Machine-learned estimates follow: all values approximate what the named method would give, and none is a calculation or measurement. Some random noise has been added.

ML-HSE06 | a defect pair in GeO2 (P3121) with an extra Cr atom between lattice sites next to one Ru atom in an interstitial position | association energy (energy released on pairing, with all species neutral) | 2.18 eV
Going by ML-HSE06, the pair dissociation energy (energy needed to split the neutral pair into isolated neutral defects) for the nearest-neighbour pair of one In atom in place of a host Sc atom and H occupying one O site in bixbyite Sc2O3 should be 0.2 eV.
ML-HSE06 binding energy for the 1NN complex of Sn occupying one Al site with a vacant Al site in wurtzite AlN (remark: all defects neutral): 3.9 eV.
Turning to interstitial Ag and a single Mn interstitial in adjacent positions in the ZrO2 lattice, the ML-HSE06 pair dissociation energy (energy needed to split the neutral pair into isolated neutral defects) amounts to about 0.3 eV.
At the ML-HSE06 level, the neutral binding energy (referenced to the two isolated neutral defects, positive if pairing is favoured) for one Nb atom in an interstitial position directly beside one Sc atom in an interstitial position in Si2N2O is about 1.3 eV.
Within the ML-HSE06 approximation, the defect-pair binding energy for the nearest-neighbour pair of an interstitial Pd atom and the Ti interstitial in C (Fd-3m) (remark: all defects neutral) takes the value 3.9 eV.
